At the ML-r2SCAN+U level, CuSnTeO6 (space group Pc) shows a formation energy per atom of -1.32 eV per atom. At the ML-DFT-HSE06 level, GaVF6 (space group P42/mcm, tetragonal) shows a predicted energy gap of 3.67 eV. According to ML-r2SCAN+rVV10, fcc Pt (111) deposited on monoclinic ScTaO4 (010) (remark: this method failed a lab check) has a work per unit area to separate the interface into two free surfaces of 1.13 J m-2. According to ML-r2SCAN+D4, arsenic (112) (space group Imma, orthorhombic) has an E_surf of 0.29 J m-2.